cubic Sr7CdO8 [Fm-3m] | ML-r²SCAN | C44 54.9 GPa
tetragonal SrNiRhP2 [I-4m2] | ML-r²SCAN | C44 36.9 GPa
rhombohedral Sr3SeF3 [R-3] | ML-r²SCAN | C44 29.1 GPa
orthorhombic La2Pd3Ge5 [Ibam] | ML-r²SCAN | C44 55.3 GPa
triclinic Sr2Ti5In2Si5N14O4 [P1] | ML-r²SCAN | C44 55.3 GPa
monoclinic MgZrV2O8 [C2/m] | ML-r²SCAN | C44 49.5 GPa
cubic NdSe [Fm-3m] | ML-r²SCAN | C44 11.8 GPa
hexagonal SrBeGe [P63/mmc] | ML-r²SCAN | C44 46.7 GPa
double perovskite La2MgIrO6 | ML-r²SCAN | C44 79.4 GPa
cubic CuSnP [F-43m] | ML-r²SCAN | C44 12.8 GPa
orthorhombic AgGaCl4 [P212121] | ML-r2SCAN+rVV10 and r2SCAN | C44 6.1 GPa
Sr3Pt2Zn [Pnma] | ML-r²SCAN | C44 20.8 GPa
hexagonal MnRhSr [P-62m] | ML-r²SCAN | C44 31.6 GPa
Co2Ti3O8 [R-3m] | ML-r2SCAN+U | C44 41.3 GPa
Pd3Te2S2 [C2/m] | ML-r²SCAN | C44 21.9 GPa
orthorhombic Lu2SiO5 [Pnma] | ML-r²SCAN | C44 92.3 GPa